These calculated values have been blurred a little, so none is exact

| formula | space group | system | functional | remark | result |
|---|---|---|---|---|---|
| InP | F-43m | Y migration by the vacancy mechanism, zinc-blende, on In's site, paired with a vacancy of In, charge -3 | approximate HSE06 | - | migration barrier (in all three dimensions) 1.95 eV |
| Si-I | - | complex of the C_Si substitutional defect and As at a site normally held by Si at nearest-neighbour separation | approximate HSE06 | - | energy lowering upon pairing, As_Si(+1) + C_Si(0) → As_Si–C_Si(+1) -0.46 eV |
| α-GaN | - | complex of Mn replacing a Ga atom and O in place of one N atom | approximate HSE06 | - | binding energy (positive if they attract) (Mn_Ga(+1) + O_N(+1) → Mn_Ga–O_N(+2)) 0.08 eV |
| wurtzite ZnO | - | substitutional Ag on the Zn sublattice next to substitutional Si on the Zn sublattice | approximate HSE06 | - | binding energy of the +2 complex 0.28 eV |
| HfO2 | Pca21 | titanium hopping via vacancies, polar orthorhombic, on Hf's site, paired with a vacancy of Hf, charge -4 | approximate r2SCAN | - | hopping barrier for long-range diffusion (along [0 0 1]) 2.34 eV |
| HfZrO4 | Pc | vacant O site in the first coordination shell of substitutional Sc on the Hf site, an ordered alloy | approximate HSE06 | - | neutral binding energy 3.87 eV |
| θ-Al2O3 | - | Mg on Al's site next to N on O's site | approximate HSE06 | Mg_Al–N_O(+3) has rearranged away from the named sites; the host may rearrange around Mg_Al–N_O(+3) | energy of the +3/+2 transition below the conduction band bottom 6.37 eV |
| CuAu-I ordered InGaAs2 | P-4m2 | Sn at a site normally held by In paired with a single Ga vacancy at nearest-neighbour distance, an ordered alloy | approximate HSE06 | Sn_In–v_Ga can rearrange into a lower defect; v_Ga can rearrange into a lower defect | binding energy in the neutral charge state 1.35 eV |